Machine-learning estimates, not calculations

TiSi(110) deposited on TaAs(103) by surrogate r²SCAN+rVV10 => work of separation (WoS) 2.3 J m⁻²
Li(100) deposited on Ca3SnO(100) by surrogate r²SCAN+rVV10 (remark: this method failed a lab check: work of separation) => work of separation (WoS) 0.9 J m⁻²
Nb(110) deposited on KLaTe2(10-11) by surrogate r²SCAN+rVV10 (remark: this method failed a lab check: work of separation) => work of separation (WoS) 1.2 J m⁻²
CdZnTe2(100) [zincblende (110)] deposited on Li2AgSb(100) by surrogate r²SCAN+rVV10 => work of separation (WoS) 0.7 J m⁻²
ZnGeO3(0001) deposited on BaBr2(001) by surrogate r²SCAN+rVV10 => work of separation (WoS) 0.9 J m⁻²
CaMg2Sb2(10-11) deposited on SnO(001) by surrogate r²SCAN+rVV10 => work of separation (WoS) 0.3 J m⁻²
AuSn4(010) deposited on AlTaO4(010) by surrogate r²SCAN+rVV10 (remark: this method failed a lab check: work of separation) => work of separation (WoS) 0.6 J m⁻²
K(110) on TiO2(001) (anatase structure) by surrogate r²SCAN+rVV10 (remark: this method failed a lab check: a work of adhesion's change between two substrates) => interfacial cleavage energy 1.2 J m⁻²